Q: What does ML-r²SCAN give for the (130) surface of CsSnScSe3 in Cmcm?
A: The valence band maximum below the vacuum level is 4.2 eV.

Task: estimate the ML-r²SCAN result for the (110) surface of Na3TeI in Pm-3m.
Answer: valence band maximum below the vacuum level 3.9 eV

Task: estimate the ML-r2SCAN+rVV10 result for the (110) surface of InGaS2 in I4/mcm.
Answer: valence band maximum below the vacuum level 4.9 eV

Task: estimate the ML-r2SCAN+rVV10 result for the (110) facet of AlY3S6 in No. 36.
Answer: valence band maximum below the vacuum level 5.7 eV

Q: What does ML-r²SCAN give for the (100) facet of Mo2Sc2RhO12 in No. 60?
A: The valence band maximum below the vacuum level is 7.5 eV.

Task: estimate the ML-r²SCAN result for the (001) facet of SrBF5 in No. 11.
Answer: valence band maximum below the vacuum level 9.7 eV

Q: What does ML-r²SCAN give for the (001) facet of Sr3BAs3O12 in No. 73?
A: The valence band maximum below the vacuum level is 6.5 eV.

Q: What does ML-r2SCAN+rVV10 give for the (010) facet of Al3GaP4 in No. 31?
A: The valence band maximum below the vacuum level is 5.9 eV.

Task: estimate the ML-r2SCAN+rVV10 result for the (112) facet of CdMgSe2 in No. 115.
Answer: valence band maximum below the vacuum level 6.3 eV

Q: What does ML-r2SCAN+rVV10 give for the (001) facet of GePSe in No. 52?
A: The valence band maximum below the vacuum level is 6.0 eV.

Task: estimate the ML-r²SCAN result for the (114) facet of Pb7SnMg16O32 in No. 122.
Answer: valence band maximum below the vacuum level 6.0 eV

Task: estimate the ML-r2SCAN+rVV10 result for the (211) facet of H5C6S4N3 in No. 225.
Answer: valence band maximum below the vacuum level 5.7 eV

Q: What does ML-r2SCAN+rVV10 give for the (011) facet of C8H6CrO4 in No. 2?
A: The valence band maximum below the vacuum level is 5.5 eV.

Task: estimate the ML-r2SCAN+rVV10 result for the (100) facet of Te2BrHg in No. 14.
Answer: valence band maximum below the vacuum level 5.8 eV

Task: estimate the ML-r²SCAN result for the (100) facet of YNaSiO4 in No. 62.
Answer: valence band maximum below the vacuum level 4.7 eV

Q: What does ML-r2SCAN+rVV10 give for the (001) facet of AlLiSe2 in No. 15?
A: The valence band maximum below the vacuum level is 5.9 eV.

Q: What does ML-r²SCAN give for the (101) facet of AgKO in No. 139?
A: The valence band maximum below the vacuum level is 3.2 eV.

Task: estimate the ML-r2SCAN+rVV10 result for the (11-20) facet of Zn4Se3S in No. 160.
Answer: valence band maximum below the vacuum level 6.1 eV

Q: What does ML-r²SCAN give for the (010) surface of Cs2Cu3GaS4 in Ibam?
A: The valence band maximum below the vacuum level is 2.8 eV.

Task: estimate the ML-r2SCAN+U result for the (0001) facet of Ta2Ni2Mg2S9 in No. 165.
Answer: valence band maximum below the vacuum level 6.6 eV

Task: estimate the ML-r2SCAN+rVV10 result for the (10-10) facet of HfCu2S3 in No. 159.
Answer: valence band maximum below the vacuum level 5.4 eV

Q: What does ML-r²SCAN give for the (10-12) surface of RaSr2O3 in P-3m1?
A: The valence band maximum below the vacuum level is 3.4 eV.

Task: estimate the ML-r²SCAN result for the (011) surface of YSbO4 in P21/c.
Answer: valence band maximum below the vacuum level 7.0 eV

Task: estimate the ML-r²SCAN result for the (100) surface of KNbF6 in Fm-3m.
Answer: valence band maximum below the vacuum level 10.0 eV